Surrogate-model predictions for possibly hypothetical materials (not simulated directly):

CrCo4 (space group I4/mmm)
functional: ML-r²SCAN
interband ε2 at 0.75 eV: 60

hexagonal lanthanum bromide (101̄0) grown on stannite Cu₂CdSnTe₄(103)
functional: ML-r2SCAN+rVV10 with HSE06 band edges
conduction band step from Cu₂CdSnTe₄ to LaBr₃: 1.42 eV

YGeTaO₆ (space group #149)
functional: ML-r2SCAN shifted to the HSE06 gap
α_dir(589 nm): 0.0 per μm

Al₃PdCu₂ (space group #194)
functional: ML-r²SCAN
real part ε1 of the complex permittivity for 633 nm light: -3.8

cubic lanthanum nitride (100) grown on cubic magnesium ditelluride (110)
functional: ML-r2SCAN+rVV10 with HSE06 band edges
conduction band step from MgTe₂ to LaN: -0.74 eV

Al₄Ni₂ThY (space group #38)
functional: ML-r²SCAN
mass density: 6.13 g/cm3

MnSe₄N₂ (space group #148)
functional: ML-r²SCAN
lowest energy among non-FM spin configurations, referenced to FM: -5 meV per magnetic atom

TaLaNaRbO₅ (space group #129)
functional: ML-r2SCAN shifted to the HSE06 gap
refractive index for 589 nm light polarised normal to the c axis: 1.86

W₂FeSrRa₄O₁₂ (space group #10)
functional: ML-r2SCAN+U
tensile modulus: 130 GPa

MoO(PO4) (space group P4/n), O vacancy, in the growth that favours it most
functional: ML-r2SCAN with HSE06 band edges
remark: further charges may be stable
ΔEf(q = +2) with the Fermi energy at the VBM: -0.24 eV

SnCo(CN)4 (space group P42/mcm)
functional: ML-r²SCAN
me* (∥ ab): 5.6 m_0

Al2GeSi (space group R32), at 300 K
functional: ML-r²SCAN
median heat-carrier speed: 3.39 km s⁻¹

Rh₄Pt₃CoZn₄La (space group #11)
functional: ML-r²SCAN
V/N: 15.4 A^3/atom

CsTlWS4 (space group P21/m)
functional: ML-r2SCAN+rVV10 shifted to the HSE06 gap
Δn at 589 nm: 0.108

ZnBaH₄ (space group #5)
functional: ML-r²SCAN
V/N: 14.3 A^3/atom

Y3PdLa8 (space group R3m)
functional: ML-r²SCAN
ρλ: 33.6 ×10⁻¹⁶ Ω m²

Ga₂ZnO₂Se₂ (space group #5)
functional: ML-r2SCAN+rVV10
vibrational free energy at 200 K: 29.0 meV per atom

Ba5Sb2P (space group Pnma)
functional: ML-HSE
estimated direct band gap: 0.60 eV

HfMnCaO₄ (space group #26)
functional: ML-r2SCAN+U
estimated direct band gap: 3.20 eV

Li₂Cd₃Se₄O₁₂ (space group #2), neutral cadmium vacancy (VCd), Cd-rich
functional: ML-r²SCAN
unrelaxed E_form: 6.6 eV

HfSi4Te3S4 (space group P2/m)
functional: ML-r2SCAN and r2SCAN+rVV10
ionic contribution to the dielectric constant: 2.07

Pb₁₀Te₁₉ (space group #86)
functional: ML-r²SCAN
S-wave velocity VS: 1.44 km s⁻¹

MoNb₂Ru₃ (space group #11)
functional: ML-r²SCAN
real part ε1 of the complex permittivity for 633 nm light: 7.0

ZnAl2Te2Se2 (space group P1), at 300 K
functional: ML-r2SCAN+rVV10
percentage of lattice thermal conductivity from wave-like tunnelling: 0.5